ML estimates for possibly hypothetical materials:

Within ML-r2SCAN meta-GGA, neutral V_Ba in Au3Ir2Ba8 [No. 12] (Ba-rich growth conditions) is found to have a defect formation energy of 1.78 eV.

Within ML-r2SCAN+rVV10 with HSE06 band edges, Cr (110)/CeO2 (111) (fluorite structure) is found to have an n-type barrier height of 0.61 eV.

Within ML-r2SCAN meta-GGA, a dilute Al solute in Zn (zinc) [No. 225] is found to have a heat of solution with respect to the pure elemental solute of 0.05 eV.

Within ML-r2SCAN with hybrid band edges, a-Sm0.6Ta0.4O1.9 in contact with GaN (remark: a learned potential made the glass; this method failed a lab check; 4f levels left out) is found to have a conduction band offset of the insulator with respect to the semiconductor of 1.63 eV.

a-Ga41Ta36Ge23 (at.%) was studied in ML-r2SCAN+rVV10 (remark: a learned potential made the glass), where its Young's modulus E equals 117 GPa.

Within ML-r2SCAN meta-GGA, MgIn2O4 [No. 139] is found to have an ε(0) of 15.3.

Sr7CaCr8O32 [P1] was studied in ML-r2SCAN meta-GGA, where its hole effective mass equals 13.6 mₑ.

Sc4BrCl3O4 [No. 1] was studied in ML-r2SCAN+U+rVV10 and HSE06, where its ε(0) equals 10.3.

Within ML-r2SCAN+rVV10, Ge18H13FN2O2 [No. 2] is found to have a hole effective mass of 1.15 mₑ.

V_O in H23C23S3N5O12 [No. 174] was studied in ML-DD-RSH-CAM (remark: further charges may be stable), where its charge-state transition level (+1/0) referenced to the VBM equals 1.12 eV.

a-Ac0.7Ta0.3O1.8 in contact with monolayer MoSe2 was studied in ML-r2SCAN with hybrid band edges (remark: a learned potential made the glass; this method failed a lab check), where its conduction band offset of the insulator with respect to the semiconductor equals 2.98 eV.

V3ZrSi4 [No. 25] was studied in ML-r2SCAN meta-GGA, where its plasma frequency ωp equals 2.04 eV.

Within ML-r2SCAN meta-GGA, Ba3Mg4Zn4AgPt3Cl [F-43m] is found to have a plasma frequency ωp of 3.25 eV.

A (10-1)-oriented surface of Cd2Ge2SbP3 [No. 5] (from the bulk band edges) was studied in ML-HSE06 hybrid DFT, where its IP equals 5.20 eV.

Sc2SnTe [I41/amd] was studied in ML-r2SCAN meta-GGA, where its bulk modulus B equals 64 GPa.

The (010) surface of BaZr3O4N2 [Cm] (from the bulk band edges) was studied in ML-HSE06 hybrid DFT, where its IP equals 5.21 eV.

Within ML-r2SCAN meta-GGA, a (210)-oriented surface of LiCaSb [No. 62] is found to have an IP of 4.26 eV.

A (210)-oriented surface of NbLuN2 [No. 62] was studied in ML-r2SCAN meta-GGA, where its vacuum work function equals 3.27 eV.

Within ML-r2SCAN meta-GGA, the (111) surface of Nb5GaSn2 [I4/mcm] is found to have an E_surf of 2.02 J m⁻².

Zn(0001) on In2O3(110) (bixbyite structure) was studied in ML-r2SCAN+rVV10 with HSE06 band edges, where its n-type barrier height equals -0.18 eV.

A (110)-oriented surface of Ag2BaSi2 [No. 139] was studied in ML-r2SCAN meta-GGA, where its vacuum work function equals 3.35 eV.

A (001)-oriented surface of Sn2Cu6Sr [No. 123] was studied in ML-r2SCAN meta-GGA, where its hydrogen adsorption energy calculated with the r²SCAN functional equals 0.12 eV.

amorphous Al84Y11Ba5 oxide was studied in ML-r2SCAN with HSE06's shift (remark: a learned potential made the glass; this method failed a lab check), where its estimated optical band gap (Tauc) equals 5.78 eV.

Within ML-r2SCAN+rVV10, ReCsO2F4 [No. 113] is found to have a hole effective mass of 35 mₑ.